Estimated by a model fitted to DFT

When perovskite YScO3(100) with a trigonal Ta2C(0001) overlayer is calculated with ML-predicted r2SCAN+rVV10 (remark: this method failed a lab check: work of separation), the work of separation per unit area is 2.33 J m-2.
When rhombohedral Ga2O3(01-12) with an orthorhombic Y3Ge5(010) overlayer is calculated with ML-predicted r2SCAN+rVV10 (remark: this method failed a lab check: work of separation), the work of separation per unit area is 1.68 J m-2.